Surrogate-model predictions

We ran estimated HSE on a Mn–C defect pair (Mn_Si–C_i) in 4H-SiC (remark: shallow levels aren't counted) and found that its transition level ε(0/1+) measured from the VBM is 1.48 eV.